Surrogate-model predictions

Calculations on Cmcm Zr3AlN(021) on I4/mmm Gd2BiO2(103) with ML-r²SCAN+rVV10 yield a work of separation of 2.3 J m⁻².

With ML-r²SCAN+rVV10, we obtain for FePt(101) [P4/mmm] on As₂Te₃(001) [C2/m] (remark: this method failed a lab check: work of separation) a work of separation of 1.7 J m⁻².

Calculations on Pd(111) [Fm3̄m] on TaAs(001) [I4₁md] with ML-r²SCAN+rVV10 yield a work of separation of 5.4 J m⁻².

Calculations on P63/mmc Er(0001) on P6/mmm ScB2(10-11) with ML-r²SCAN+rVV10 yield a work of separation of 2.9 J m⁻².

With ML-r²SCAN+rVV10, we obtain for NbP(101) [I4₁md] on PtTe₂(0001) [P3̄m1] a work of separation of 1.1 J m⁻².

With ML-r²SCAN+rVV10, we obtain for TiAl₃(101) [I4/mmm] on MnAl(001) [P4/mmm] a work of separation of 3.7 J m⁻².

Calculations on Pd₂B(010) [Pnnm] on BaSnO₃(100) [Pm3̄m] with ML-r²SCAN+rVV10 (remark: this method failed a lab check: work of separation) yield a work of separation of 1.4 J m⁻².

With ML-r²SCAN+rVV10, we obtain for NbN(100) [Fm3̄m] on CuAu(001) [P4/mmm] a work of separation of 2.2 J m⁻².

With ML-r²SCAN+rVV10, we obtain for Cu(100) [Fm3̄m] on CoAsS(010) [Pca2₁] (remark: this method failed a lab check: work of separation) a work of separation of 1.9 J m⁻².

With ML-r²SCAN+rVV10, we obtain for NiSb(101̄1) [P6₃/mmc] on AuBr(001) [P4₂/ncm] (remark: this method failed a lab check: work of separation) a work of separation of 0.7 J m⁻².

With ML-r²SCAN+rVV10, we obtain for VB(010) [Cmcm] on Fe₃C(010) [Pnma] a work of separation of 5.5 J m⁻².

With ML-r²SCAN+rVV10, we obtain for LaPd₃(110) [Pm3̄m] on Au(100) [Fm3̄m] a work of separation of 2.9 J m⁻².